Machine-learning estimates, not calculations

With ML-estimated r²SCAN+rVV10, we obtain for P63/mmc Ti3SiC2(0001) on Fm-3m GeTe(111) (remark: this method failed a lab check: work of separation) an interfacial work of separation of 3.1 J/m2. With ML-estimated r²SCAN+rVV10, we obtain for a film of hexagonal AlN (0001)A on 6H SiC (0001)A an interfacial work of separation of 5 J/m2. Calculations on a film of orthorhombic PdGe (111) on C15 MgCu₂ (110) with ML-estimated r²SCAN+rVV10 yield an interfacial work of separation of 2.7 J/m2. Calculations on a film of tetragonal NbAs (001) on orthorhombic BaI₂ (100) with ML-estimated r²SCAN+rVV10 (remark: this method failed a lab check: work of separation) yield an interfacial work of separation of 0.8 J/m2. Calculations on the Pt (111)–LiGaO₂ (010) interface with ML-estimated r²SCAN+rVV10 (remark: this method failed a lab check: a work of adhesion's change between two substrates) yield an interfacial work of separation of 1.4 J/m2. Calculations on a film of hexagonal Tb (0001) on CsCl-type YbPd (110) with ML-estimated r²SCAN+rVV10 yield an interfacial work of separation of 2.2 J/m2. Calculations on Pmmn RuB2(100) on P6222 TaGe2(10-11) with ML-estimated r²SCAN+rVV10 yield an interfacial work of separation of 2.9 J/m2. Calculations on a film of α-Al (111) on perovskite LaRhO₃ (110) with ML-estimated r²SCAN+rVV10 (remark: this method failed a lab check: work of separation) yield an interfacial work of separation of 3.3 J/m2.